Estimates, from a fitted model

Columns: ML-estimated volume per atom [Å³ per atom]; ML-estimated thermal conductivity [W/(m K)]
La3AgGeTe7 is 31.1, 0.65
BaH6Pb4Se2O14 is 13.64, 0.77
GdAgAs2O7 is 13.87, 1.8
MgAsSe3 is 24.4, 1.9
CuNaS is 17.22, 1.5
Ba4NaW2N7 is 18.84, 1.9
CsPPb2Br3Cl5 is 30.8, 0.33
Yb2B5F21 is 12.87, 2.8
O9H3BI4F2N2 is 15.00, 0.9
Li4TbI6O6F (C2/m) is 21.2, 1.0
NbRuSi is 14.56, 6.9
Mo8W is 15.54, 130
HgC4H6S6 (No. 14) is 15.32, 1.4
CsSm2AgS4 is 26.3, 1.1
Ca0.1Ba2.9LiN is 39.8, 2.4
Mg0.3Zn0.7Gd2Te4 is 31.2, 1.0